## BaRh2Ir [No. 166]
ML-r²SCAN results
interband ε2 averaged over 800–2500 nm: 45

## PuCo2Ge2 [I4/mmm]
ML-r²SCAN results
interband ε2 averaged over 800–2500 nm: 31